Q: What does an ML model of the study of a defect (r2SCAN+rVV10, against HSE06's band edges, with one trapped carrier's self-interaction removed) give for Fe on Ce's site in Ba3CeTe7 [Imm2] (remark: further charges may be stable)?
A: The formation energy of the defect with the Fermi level at mid-gap, under growth conditions that favour it is 1.39 eV.

Q: What does an ML model of the study of a defect (r2SCAN, against HSE06's band edges, with one trapped carrier's self-interaction removed) give for As on Se's site in Ac3AlSe6 [Cmc21] (remark: further charges may be stable)?
A: The formation energy of the defect with the Fermi level at mid-gap, under growth conditions that favour it is 1.00 eV.

Q: What does an ML model of the study of a defect (r2SCAN, against HSE06's band edges) give for the Mg_Y defect in TaYO₄ [P2/c, monoclinic] (remark: further charges may be stable)?
A: The formation energy of the defect with the Fermi level at mid-gap, under growth conditions that favour it is 0.54 eV.

Q: What does ML-r2SCAN with HSE06 band edges give for the N_O defect in GaIn₁₂Y₃Ba₈O₃₂ [P2₁2₁2₁, orthorhombic] (in the growth environment that most promotes this defect) (remark: further charges may be stable)?
A: The defect formation energy at mid-gap is 2.84 eV.

Q: What does ML-r2SCAN+rVV10 with HSE06 band edges give for Al on Mg's site in Sr2MgAs2 [Cmc21] (in the growth that favours it most) (remark: further charges may be stable)?
A: The defect formation energy at mid-gap is 0.18 eV.

Q: What does an ML model of the study of a defect (r2SCAN, against HSE06's band edges) give for interstitial H in Hf7SiO16 [P1] (remark: further charges may be stable)?
A: The formation energy of the defect with the Fermi level at mid-gap, under growth conditions that favour it is 0.90 eV.

Q: What does ML-r2SCAN+rVV10 with HSE06 band edges give for Tl vacancy in CsTlSe2 [I4/mcm] (in the growth that favours it most) (remark: further charges may be stable)?
A: The defect formation energy at mid-gap is 1.50 eV.

Q: What does an ML model of the study of a defect (r2SCAN, against HSE06's band edges) give for the H_O defect in Mg₂SiO₄ [Pnma, orthorhombic] (remark: further charges may be stable)?
A: The formation energy of the defect with the Fermi level at mid-gap, under growth conditions that favour it is 1.53 eV.

Q: What does ML-r2SCAN with HSE06 band edges give for Tm on Ag's site in TmAgS2 [P212121] (in the growth that favours it most) (remark: further charges may be stable)?
A: The defect formation energy at mid-gap is 2.24 eV.

Q: What does ML-r2SCAN with HSE06 band edges give for the C_O defect in ordered Mg₀.₂₅Zn₀.₇₅O [Pmn2₁, orthorhombic] (in the growth environment that most promotes this defect) (remark: further charges may be stable)?
A: The defect formation energy at mid-gap is 4.48 eV.

Task: estimate the ML-r2SCAN+rVV10 with HSE06 band edges result for Te vacancy in CaPTe3 [P21/c] (in the growth that favours it most) (remark: further charges may be stable).
Answer: defect formation energy at mid-gap 0.62 eV

Q: What does ML-r2SCAN with HSE06 band edges give for Ga vacancy in GaN [P63mc] (in the growth that favours it most) (remark: further charges may be stable)?
A: The defect formation energy at mid-gap is 7.28 eV.

Task: estimate the ML-r2SCAN with HSE06 band edges result for the Sb_Te defect in BaGeTeO₆ [P312, trigonal] (in the growth environment that most promotes this defect) (remark: further charges may be stable).
Answer: defect formation energy at mid-gap 0.96 eV

Task: estimate the ML-r2SCAN+rVV10 with HSE06 band edges result for the Sb_Te defect in Ca₅BaTe₆ [C2/m, monoclinic] (in the growth environment that most promotes this defect) (remark: further charges may be stable).
Answer: defect formation energy at mid-gap 0.66 eV

Task: estimate the ML model of the study of a defect (r2SCAN, against HSE06's band edges) result for the N_O defect in Al₂AuAgO₄ [P6̄m2, hexagonal] (remark: further charges may be stable).
Answer: formation energy of the defect with the Fermi level at mid-gap, under growth conditions that favour it 4.45 eV

Q: What does ML-r2SCAN+rVV10 with HSE06 band edges give for the V_Hg defect in ordered Mg₀.₂₅Hg₀.₂₅Zn₀.₅Se [P2₁, monoclinic] (in the growth environment that most promotes this defect) (remark: further charges may be stable)?
A: The defect formation energy at mid-gap is 1.51 eV.

Task: estimate the ML-r2SCAN with HSE06 band edges result for the Agᵢ defect in RhCaSr₃O₆ [R3̄c, rhombohedral] (in the growth environment that most promotes this defect) (remark: further charges may be stable).
Answer: defect formation energy at mid-gap 2.86 eV

Task: estimate the ML-r2SCAN with HSE06 band edges result for Ga vacancy in SrPbLa2Ga2O8 [P21] (in the growth that favours it most) (remark: further charges may be stable).
Answer: defect formation energy at mid-gap 1.31 eV

Task: estimate the ML-r2SCAN with HSE06 band edges result for Zn on Y's site in Mg3YRhO6 [P2] (in the growth that favours it most) (remark: further charges may be stable).
Answer: defect formation energy at mid-gap -0.42 eV

Task: estimate the ML model of the study of a defect (r2SCAN, against HSE06's band edges) result for the Coᵢ defect in TaZn₂N₃ [Cmc2₁, orthorhombic] (remark: further charges may be stable).
Answer: formation energy of the defect with the Fermi level at mid-gap, under growth conditions that favour it 3.14 eV

Q: What does an ML model of the study of a defect (r2SCAN, against HSE06's band edges, with one trapped carrier's self-interaction removed) give for the Si_Se defect in MgSe [Fm3̄m, cubic] (remark: further charges may be stable)?
A: The formation energy of the defect with the Fermi level at mid-gap, under growth conditions that favour it is 2.53 eV.

Task: estimate the ML-r2SCAN with HSE06 band edges result for the V_Sr defect in MgSrSe₂ [I4̄2d, tetragonal] (in the growth environment that most promotes this defect) (remark: further charges may be stable).
Answer: defect formation energy at mid-gap 0.71 eV

Task: estimate the ML-r2SCAN+rVV10 with HSE06 band edges result for the Se_Mn defect in Mn₃MgGeSe₂ [P1, triclinic] (in the growth environment that most promotes this defect) (remark: further charges may be stable).
Answer: defect formation energy at mid-gap 2.27 eV

Task: estimate the ML model of the study of a defect (r2SCAN, against HSE06's band edges) result for Co on O's site in KBaBiWO6 [P21/m] (remark: further charges may be stable).
Answer: formation energy of the defect with the Fermi level at mid-gap, under growth conditions that favour it 2.34 eV

Q: What does ML-r2SCAN with HSE06 band edges give for the Mg_Zn defect in ordered ZnGeAs₀.₅P₁.₅ [C2, monoclinic] (in the growth environment that most promotes this defect) (remark: further charges may be stable)?
A: The defect formation energy at mid-gap is 0.29 eV.

Q: What does ML-r2SCAN with HSE06 band edges give for Al on Sn's site in BaSnF6 [R-3] (in the growth that favours it most) (remark: further charges may be stable)?
A: The defect formation energy at mid-gap is -0.11 eV.

Q: What does ML-r2SCAN with HSE06 band edges give for the F_S defect in GaCd₂AsS₂ [P3m1, trigonal] (in the growth environment that most promotes this defect) (remark: further charges may be stable)?
A: The defect formation energy at mid-gap is 0.62 eV.

Q: What does ML-r2SCAN with HSE06 band edges give for the Zn_Se defect in Rh₂ZnSe₄ [Fd3̄m, cubic] (in the growth environment that most promotes this defect) (remark: further charges may be stable)?
A: The defect formation energy at mid-gap is 2.24 eV.

Task: estimate the ML-r2SCAN+rVV10 with HSE06 band edges result for Al on C's site in C11H9ClN2O2 [P-1] (in the growth that favours it most) (remark: further charges may be stable).
Answer: defect formation energy at mid-gap 4.50 eV

Task: estimate the ML-r2SCAN with HSE06 band edges result for the Si_Al defect in Al₂Ge₂O₇ [C2/c, monoclinic] (in the growth environment that most promotes this defect) (remark: further charges may be stable).
Answer: defect formation energy at mid-gap 0.19 eV

Task: estimate the ML-r2SCAN with HSE06 band edges result for the O_N defect in GaSr₃N₃ [P6₃/m, hexagonal] (in the growth environment that most promotes this defect) (remark: further charges may be stable).
Answer: defect formation energy at mid-gap -0.10 eV

Task: estimate the ML-r2SCAN with HSE06 band edges result for the Hᵢ defect in TaGe [P2₁3, cubic] (in the growth environment that most promotes this defect) (remark: further charges may be stable).
Answer: defect formation energy at mid-gap 1.45 eV